Estimated by a model fitted to DFT

Hf on Y's site next to interstitial Fe in cubic Y2O3 (Ia-3) was studied in ML-HSE06 hybrid DFT (remark: shallow levels aren't counted), where its transition level above valence band (+2/+1) equals 3.42 eV. W on the Ga site neighboring Te on the O site in β-Ga2O3 was studied in estimated HSE06 hybrid DFT (remark: shallow levels aren't counted), where its transition level above valence band (+1/0) equals 3.41 eV. Te on the O site neighboring B on the Si site in alpha-quartz SiO2 was studied in ML-estimated HSE06 hybrid DFT (remark: shallow levels aren't counted), where its transition level above valence band (0/-1) equals 3.96 eV. P on the Al site neighboring N on the O site in α-Al2O3 was studied in ML-HSE06 hybrid DFT (remark: shallow levels aren't counted), where its transition level above valence band (+5/+3) equals 0.42 eV. A Cu interstitial neighboring Se on the O site in rhombohedral perovskite AlLaO3 was studied in surrogate HSE06 hybrid DFT (remark: shallow levels aren't counted), where its transition level above valence band (+1/-1) equals 4.88 eV. Sn on the Si site neighboring Hf on the Si site in beta-Si3N4 was studied in ML-predicted HSE06 hybrid DFT (remark: shallow levels aren't counted), where its transition level above valence band (0/-2) equals 3.99 eV. Within estimated HSE06 hybrid DFT, a Hf monovacancy neighboring Al on the Hf site in monoclinic HfO2 (remark: shallow levels aren't counted) is found to have a transition level above valence band (-1/-3) of 2.05 eV. A vanadium interstitial neighboring S on the N site in wurtzite AlN (P6_3mc) was studied in surrogate HSE06 hybrid DFT (remark: shallow levels aren't counted), where its transition level above valence band (+3/+2) equals 2.04 eV. Zn on the Zr site neighboring Ag on the Hf site in ZrHfO4 (Pc) (ordered alloy) was studied in ML-estimated HSE06 hybrid DFT (remark: shallow levels aren't counted), where its transition level above valence band (+2/+1) equals 0.33 eV. A Mn interstitial neighboring Zn on the Ga site in wurtzite GaN was studied in estimated HSE06 hybrid DFT (remark: shallow levels aren't counted), where its transition level above valence band (0/-1) equals 2.96 eV. Within ML-predicted HSE06 hybrid DFT, Re on the Ca site neighboring Cu on the Ca site in CaF2 (Fm-3m) (remark: shallow levels aren't counted) is found to have a transition level above valence band (0/-1) of 6.91 eV. Zr on the Si site neighboring Te on the N site in Si2N2O (Cmc2_1) was studied in estimated HSE06 hybrid DFT (remark: shallow levels aren't counted), where its transition level above valence band (+3/+2) equals 0.24 eV. Within ML-predicted HSE06 hybrid DFT, B on C's site next to Ge on Si's site in 3C-SiC (F-43m) (remark: shallow levels aren't counted) is found to have a transition level above valence band (+1/0) of 0.16 eV. S on the O site neighboring Lu on the Sc site in bixbyite Sc2O3 was studied in ML-estimated HSE06 hybrid DFT (remark: shallow levels aren't counted), where its transition level above valence band (+4/+2) equals 1.33 eV. Y on the Ce site neighboring Sc on the Ce site in ceria (CeO2) (Fm-3m) was studied in ML-estimated HSE06 hybrid DFT (remark: shallow levels aren't counted), where its transition level above valence band (0/-2) equals 1.12 eV. Within ML-predicted HSE06 hybrid DFT, Re on the In site neighboring Ge on the In site in c-In2O3 (remark: shallow levels aren't counted) is found to have a transition level above valence band (+2/+1) of 2.6 eV. Within surrogate HSE06 hybrid DFT, a Re substitutional neighboring a N substitutional in diamond-cubic Ge (remark: shallow levels aren't counted) is found to have a transition level above valence band (+2/0) of 0.28 eV. A vanadium interstitial neighboring a Zn monovacancy in zinc blende ZnS was studied in surrogate HSE06 hybrid DFT (remark: shallow levels aren't counted), where its transition level above valence band (+2/+1) equals 0.01 eV. Re on Ga's site next to interstitial Li in zinc-blende GaAs (F-43m) was studied in ML-estimated HSE06 hybrid DFT (remark: shallow levels aren't counted), where its transition level above valence band (+2/+1) equals 0.28 eV. Se on P's site next to interstitial P in zinc-blende GaP (F-43m) was studied in surrogate HSE06 hybrid DFT (remark: shallow levels aren't counted), where its transition level above valence band (+1/0) equals 0.55 eV. Within estimated HSE06 hybrid DFT, Cd on In's site next to O on Zn's site in InGaZnO4 (P2/m) (an ordered alloy) (remark: shallow levels aren't counted) is found to have a transition level above valence band (+1/0) of 1.41 eV. Within estimated HSE06 hybrid DFT, K on Zr's site next to interstitial H in monoclinic ZrO2 (P21/c) (remark: shallow levels aren't counted) is found to have a transition level above valence band (+2/0) of 0.85 eV. Cu on the In site neighboring As on the In site in zinc blende InP (F-43m) was studied in estimated HSE06 hybrid DFT (remark: shallow levels aren't counted), where its transition level above valence band (+1/0) equals 0.08 eV. Te on the O site neighboring C on the O site in tetragonal rutile SnO2 was studied in surrogate HSE06 hybrid DFT (remark: shallow levels aren't counted), where its transition level above valence band (+4/+2) equals 1.46 eV. Zn on the W site neighboring La on the W site in 2H-WSe2 was studied in ML-estimated HSE06 hybrid DFT (remark: shallow levels aren't counted), where its transition level above valence band (-1/-2) equals 0.86 eV. A Fe interstitial neighboring P on the N site in BN (F-43m) was studied in estimated HSE06 hybrid DFT (remark: shallow levels aren't counted), where its transition level above valence band (0/-1) equals 5.35 eV. Within ML-HSE06 hybrid DFT, a Li interstitial neighboring a Co interstitial in cubic BAs (F-43m) (remark: shallow levels aren't counted) is found to have a transition level above valence band (+1/0) of 1.67 eV. Ti on the W site neighboring N on the S site in 2H-WS2 (P6_3/mmc) was studied in surrogate HSE06 hybrid DFT (remark: shallow levels aren't counted), where its transition level above valence band (0/-1) equals 0.06 eV. Within surrogate HSE06 hybrid DFT, Te on the O site neighboring Ni on the Ge site in tetragonal GeO2 (remark: shallow levels aren't counted) is found to have a transition level above valence band (+4/+3) of 0.39 eV. Within ML-predicted HSE06 hybrid DFT, a F interstitial neighboring N on the O site in rock salt MgO (remark: shallow levels aren't counted) is found to have a transition level above valence band (+3/+2) of 0.45 eV. Within ML-predicted HSE06 hybrid DFT, a F interstitial neighboring a Cu interstitial in anatase TiO2 (remark: shallow levels aren't counted) is found to have a transition level above valence band (+1/0) of 2.16 eV. A Cr interstitial neighboring Ge on the La site in hexagonal La2O3 was studied in surrogate HSE06 hybrid DFT (remark: shallow levels aren't counted), where its transition level above valence band (+4/+3) equals 1.75 eV.